Machine-learning estimates, not calculations

compound & symmetry & system & method & result \\
\hline
wurtzite GaN & - & La-on-Ga substitution in the first coordination shell of B on the Ga sublattice & estimated HSE06 & E_B (neutral) 0.57 eV \\
bulk hexagonal BN & - & gallium in place of one boron atom paired with a boron atom at an interstitial site & surrogate HSE06 & charge-neutral pair binding energy 2.13 eV \\
rutile (TiO2) & - & complex of the C interstitial and the Ti vacancy at nearest-neighbour separation & surrogate HSE06 & binding energy (attraction positive) for v_Ti(0) + C_i(+4) → v_Ti–C_i(+4) 1.55 eV \\
wurtzite ZnO & P63mc & 1NN complex of Li at an interstitial site with the Li interstitial & estimated HSE06 & binding energy evaluated at the valence band's top -0.32 eV \\
zinc-blende SiGe & - & interstitial Co next to interstitial F, an ordered alloy & surrogate HSE06 & binding energy of the 0 complex 0.62 eV \\
monoclinic HfO2 & - & complex of a cobalt interstitial and a vanadium interstitial & ML-predicted hybrid DFT (HSE06) & pairing energy (Co_i^{0} + vanadium_i^{1-} -> (Co_i-vanadium_i)^{1-}, positive if bound) 0.69 eV \\
monoclinic ZrO2 & P21/c & one W atom in place of a host Zr atom and the P_Zr substitutional defect on neighbouring sites & estimated HSE06 & pair binding energy (P_Zr(+1) + W_Zr(+1) → P_Zr–W_Zr(+2)) 0.32 eV \\
bixbyite In2O3 & - & nearest-neighbour configuration of Ca at a site normally held by In and an empty In lattice site & estimated HSE06 & binding energy (attraction positive) for Ca_In(0) + v_In(+2) → Ca_In–v_In(+2) 1.39 eV \\
wurtzite AlN & P63mc & complex of a Mn_Al substitution and an O_i interstitial & ML-HSE06 & pair binding energy (Mn_Al(-1) + O_i(-1) → Mn_Al–O_i(-2)) 0.8 eV \\
β-Ga2O3 & C2/m & complex of an As atom occupying a Ga site and substitutional In on the Ga sublattice & ML-estimated HSE06 & fixed-charge binding energy for As_Ga(+2) + In_Ga(0) → As_Ga–In_Ga(+2) 0.05 eV \\
4H-SiC & P63mc & Zn on C's site next to interstitial F & estimated HSE06 & fixed-charge binding energy (q = -3) -0.47 eV \\
zinc-blende GaAs & - & In on Ga's site next to La on Ga's site & ML-HSE06 & binding energy (Fermi level at the conduction band's bottom) -0.03 eV \\
diamond cubic Si & Fd-3m & arsenic on the silicon site paired with an extra, interstitial iron atom & estimated HSE06 & binding energy when E_F lies at mid-gap -0.17 eV \\
θ-Al2O3 & - & complex of Cl at an interstitial site and substitutional Ga on the Al site at nearest-neighbour separation & ML-HSE06 & complex binding energy with E_F at the valence band's top 0.1 eV \\
crystalline InGaZnO4, with Ga and Zn ordered in rows & - & nearest-neighbor pair of Ta at an In site and a Sr atom occupying an In site & surrogate HSE06 & binding energy, neutral complex from neutral partners 3.34 eV \\
hexagonal La2O3 & - & first-neighbour pair formed by C on the La sublattice and O at a site normally held by La & ML-predicted HSE06 & binding energy of the complex formed via C_La(-3) + O_La(-3) → C_La–O_La(-6) 0.63 eV \\
zinc-blende BAs & - & Nb on B's site next to a vacancy of As & estimated HSE06 & binding energy for Nb_B(0) + v_As(-1) → Nb_B–v_As(-1) 2.76 eV \\
rutile SnO2 & P42/mnm & V_Sn defect as a nearest neighbour of Mn at an interstitial site & ML-estimated HSE06 & binding energy with the Fermi level at the conduction band's bottom 4.73 eV \\
cubic InP & F-43m & P monovacancy directly beside interstitial Ni & surrogate HSE06 & pair binding energy for a Fermi level at mid-gap 0.78 eV \\
zinc-blende ZnSe & - & extra Mn atom between lattice sites with substitutional N on the Se site as its nearest neighbour & surrogate HSE06 & binding energy (positive if they attract) (Fermi level at the valence band's top) 1.93 eV \\
In0.5Ga0.5As, with In and Ga in alternate (001) planes (the real alloy is mostly random) & - & interstitial Li and the Te_As substitutional defect side by side & ML-predicted HSE06 & binding energy in the neutral charge state -0.33 eV \\
beta-Si3N4 & P63/m & complex of a single Be atom replacing Si and one H atom in an interstitial position at nearest-neighbour separation & ML-HSE06 & fixed-charge binding energy (q = -3) -0.92 eV \\
α-quartz silicon dioxide & No. 154 & fluorine substituting for oxygen next to an interstitial vanadium atom & estimated DFT-HSE06 & binding energy E$_b$ for $\mathrm{F_{O}}^{•}$ + $\mathrm{vanadium_{i}}^{••}$ ⇌ ($\mathrm{F_{O}}$-$\mathrm{vanadium_{i}}$)$^{•••}$ (energy released on pairing) -1.59 eV \\
C & Fd-3m & Sc on C's site next to Sr on C's site & surrogate HSE06 & binding energy of the neutral pair 6.4 eV \\